crystal  symmetry  case  functional  remark  result
Ir (111) contact to monolayer BiOBr  -  -  ML-r²SCAN+rVV10 with HSE06 band edges  this method failed a lab check  n-type barrier height 0.02 eV
interface between Sc3Si5 and AlN (10-10)  -  -  ML-DFT (r2SCAN)  -  interface energy E_int 1.39 J/m²
CrMo(AsO4)2  P-3  -  ML-r²SCAN+U  -  shear modulus G 46.7 GPa
InP0.6875As0.3125/CdS heterostructure on a (110) In0.875Ga0.125As substrate  -  -  ML-HSE06 + SOC  this method failed a lab check  conduction band offset ΔEc (positive if lower in InAs0.3125P0.6875) 0.02 eV
Ba3ScN  R-3m  -  ML-r²SCAN+rVV10  -  bulk modulus B0 15.4 GPa
interface between TiTe and AlGaN2 (10-10)  -  -  ML-r²SCAN with HSE06 band edges  this method failed a lab check  n-type barrier height 1.08 eV
Zr (0001)/orthorhombic perovskite-type NaTaO3 (010)  -  -  ML-r²SCAN+rVV10  this method failed a lab check  work of separation 1.38 J/m²
a-SiO2/TcMn interface  -  -  ML-DFT (r2SCAN)  a learned potential made the glass  unrelaxed work of adhesion 1.43 J/m²
amorphous Si22S78  -  -  ML-r²SCAN+D3  a learned potential made the glass  energy of formation -0.41 eV per atom
InSiSe3  P-31m  fluorine replacing selenium  ML-hybrid DFT (HSE06)  further charges may be stable  ε(0/+) − Ev 1.59 eV
Ta2Si  I4/mcm  Si and Ta on each other's sites, charge: 0  ML-DFT (r2SCAN)  -  formation energy of a pair of neighbouring anti-site defects 4.92 eV
Li2C3O2  C2/c  -  ML-DFT (r2SCAN)  -  electronic contribution to the dielectric constant 2.78
Y3Tl2In4  C2/m  -  ML-DFT (r2SCAN)  -  shear modulus G 31.3 GPa
TaRuS4  C2/m  -  ML-DFT (r2SCAN)  -  estimated VBM–CBM gap 0.00 eV
Ag5Al2I12  P-1  -  ML-DFT (r2SCAN)  -  estimated VBM–CBM gap 0.00 eV
Fm-3m NbC(100) on Cmcm TaB(010)  -  -  ML-r²SCAN+rVV10  this method failed a lab check  work of separation 4.60 J/m²
CaAlVO5  C2/c  lithium replacing calcium  ML-DD-RSH-CAM  further charges may be stable  ε(-/0) − Ev 1.96 eV
Zn dissolved in Ta at 600 K  -  -  ML-DFT (r2SCAN)  -  grain boundary segregation free energy -0.81 eV
BaLa2TeSe2  C2/c  -  ML-hybrid DFT (HSE06)  -  estimated VBM–CBM gap 0.00 eV
In0.1875Al0.8125As0.5625P0.4375/GaP0.625As0.375 heterostructure on a (001) GaAs substrate  -  -  ML-HSE06 + SOC  this method failed a lab check  conduction band offset ΔEc (positive if lower in In0.1875Al0.8125As0.5625P0.4375) 0.15 eV
Mg4SiS6  Cc  (0 1 0) facet, from the bulk band edges  ML-r²SCAN+rVV10  -  VBM depth below vacuum 6.52 eV
Re3MoRhC  Cmcm  (3 1 0) facet  ML-DFT (r2SCAN)  -  surface energy σ 3.06 J/m²
Ir3B  Cmcm  (0 1 0) facet  an ML model of the study of adsorption in HSE06+D4 (starting from r²SCAN's structures)  -  hydrogen adsorption energy E_ads at the HSE06-D4 level -0.82 eV
Ag6Mo10S33  P-1  -  ML-hybrid DFT (HSE06)  -  estimated VBM–CBM gap 1.42 eV
amorphous cobalt-gallium-phosphorus (61 at.% Co, 18 at.% Ga and 21 at.% P)  -  -  ML-DFT (r2SCAN)  a learned potential made the glass; the modulus is about 15% above a fully relaxed glass's  elastic modulus (E) 153 GPa
SrHgHf2O6  Cmcm  (3 0 1) facet, from the bulk band edges  ML-DFT (r2SCAN)  -  VBM depth below vacuum 6.10 eV
schafarzikite-type MgSb2O4  -  phosphorus replacing antimony, defect formation energy minimized over growth conditions  ML-r²SCAN with HSE06 band edges  further charges may be stable  formation energy with the Fermi level at midgap 1.34 eV
KTlAgRuCl6  P2_1  -  ML-hybrid DFT (HSE06)  -  estimated VBM–CBM gap 1.66 eV
SrAuGa  Pnma  neutral vacant gold site, in the gold-rich limit  ML-DFT (r2SCAN)  -  formation energy 1.92 eV
ScAlN2 (010) [wurtzite (10-10)]/GdNbO4 (010) junction  -  -  ML-r²SCAN+rVV10  this method failed a lab check  work of separation 1.52 J/m²
MgBe7Ge8N16  P1  germanium interstitial  ML-hybrid DFT (HSE06)  further charges may be stable  ε(0/+) − Ev 3.21 eV
Zn2HF3  P4_2/m  -  ML-r²SCAN+U  -  bulk modulus B0 80 GPa